Estimates for ideal, clean interfaces

tetragonal YSi2(001)/AgScO2(0001) | ML-predicted r²SCAN+rVV10 (remark: this method failed a lab check: work of separation) | work of separation (WoS) 1.99 J m⁻²
Cmcm Fe3Al2Si4(010) on P63/m Ti3Se4(10-10) | ML-predicted r²SCAN+rVV10 | work of separation (WoS) 2.38 J m⁻²
NiGe(101)/YB2(11-20) | ML-predicted r²SCAN+rVV10 | work of separation (WoS) 2.9 J m⁻²
R-3m Sb(0001) on Cmc21 WP2(111) | ML-predicted r²SCAN+rVV10 | work of separation (WoS) 0.94 J m⁻²
FeSi(100)/ScNiBi(100) | ML-predicted r²SCAN+rVV10 | work of separation (WoS) 2.77 J m⁻²
Os(0001)/Bi3Se4(0001) | ML-predicted r²SCAN+rVV10 | work of separation (WoS) 2.3 J m⁻²
AlInP2(100) [zincblende (110)]/CuGaO2(01-12) | ML-predicted r²SCAN+rVV10 | work of separation (WoS) 0.97 J m⁻²
TiC(100)/LaRu2(110) | ML-predicted r²SCAN+rVV10 | work of separation (WoS) 3.1 J m⁻²
V5Si3(100)/ScB2(10-11) | ML-predicted r²SCAN+rVV10 | work of separation (WoS) 4.14 J m⁻²
I4/mmm NbPd3(101) on Fm-3m Mg2Ge(111) | ML-predicted r²SCAN+rVV10 (remark: this method failed a lab check: work of separation) | work of separation (WoS) 2.53 J m⁻²
β-Co(111)/Ga4GeO8(20-1) | ML-predicted r²SCAN+rVV10 (remark: this method failed a lab check: work of separation) | work of separation (WoS) 0.67 J m⁻²
TiH2(112)/NdRhO3(100) | ML-predicted r²SCAN+rVV10 (remark: this method failed a lab check: work of separation) | work of separation (WoS) 3.55 J m⁻²
P-3m1 PtSe2(0001) on P4/nmm SrTiN2(001) | ML-predicted r²SCAN+rVV10 (remark: this method failed a lab check: work of separation) | work of separation (WoS) 0.66 J m⁻²
Im-3m Ra(110) on P21/m V2O5(001) | ML-predicted r²SCAN+rVV10 (remark: this method failed a lab check: work of separation) | work of separation (WoS) 3.43 J m⁻²
TiAl(101)/ReO3(110) stack | ML-predicted r²SCAN+rVV10 (remark: this method has passed no lab check, and failed one on pairs that react) | interfacial cleavage energy 2.76 J m⁻²
Os(0001)/Ti-terminated Ti2SC(0001) stack | ML-predicted r²SCAN+rVV10 (remark: this method has passed no lab check, and failed one on pairs that react) | interfacial cleavage energy 5.65 J m⁻²
TiW(110) [bcc (110)]/Ag2GeS3(100) | ML-predicted r²SCAN+rVV10 (remark: this method failed a lab check: work of separation) | work of separation (WoS) 2.9 J m⁻²
Nb3Au(111)/TlBiS2(0001) | ML-predicted r²SCAN+rVV10 (remark: this method failed a lab check: work of separation) | work of separation (WoS) 1.86 J m⁻²
Pb(100)/MgSc2S4(100) | ML-predicted r²SCAN+rVV10 (remark: this method failed a lab check: work of separation) | work of separation (WoS) 0.51 J m⁻²
P63/mmc C(0001) on P4/mmm Ca3BN3(110) | ML-predicted r²SCAN+rVV10 (remark: this method failed a lab check: work of separation) | work of separation (WoS) 0.36 J m⁻²
ZrTe(10-10)/BiOBr(001) | ML-predicted r²SCAN+rVV10 (remark: this method failed a lab check: work of separation) | work of separation (WoS) 0.32 J m⁻²
Pnma ZrPtGe(001) on C2/m Y2Si2O7(110) | ML-predicted r²SCAN+rVV10 (remark: this method failed a lab check: work of separation) | work of separation (WoS) 1.23 J m⁻²
R-3m As(0001) on Cmcm BaPdS2(010) | ML-predicted r²SCAN+rVV10 (remark: this method failed a lab check: work of separation) | work of separation (WoS) 0.41 J m⁻²
CaMg2N2(0001)/cubic GeTe(100) | ML-predicted r²SCAN+rVV10 | work of separation (WoS) 0.85 J m⁻²
I4/m Hf5Te4(110) on Fm-3m Ag(111) | ML-predicted r²SCAN+rVV10 | work of separation (WoS) 1.29 J m⁻²
Pbcn Mo2C(101) on P-6m2 MoP(10-11) | ML-predicted r²SCAN+rVV10 | work of separation (WoS) 4.13 J m⁻²
Fm-3m NdN(100) on Fm-3m MgO(100) | ML-predicted r²SCAN+rVV10 | work of separation (WoS) 0.65 J m⁻²
SrO(100)/FeSe2(010) | ML-predicted r²SCAN+rVV10 | work of separation (WoS) 0.49 J m⁻²
Ce(001)/YVO4(100) stack | ML-predicted r²SCAN+rVV10 (remark: this method failed a lab check: a work of adhesion's change between two substrates) | interfacial cleavage energy 1.78 J m⁻²
NbAu2(10-11)/AuZn(100) | ML-predicted r²SCAN+rVV10 | work of separation (WoS) 2.72 J m⁻²
BaSiF6(10-10)/CaO(100) | ML-predicted r²SCAN+rVV10 | work of separation (WoS) 0.37 J m⁻²
monoclinic MoO2(100)/TiGa3(001) | ML-predicted r²SCAN+rVV10 | work of separation (WoS) 2.45 J m⁻²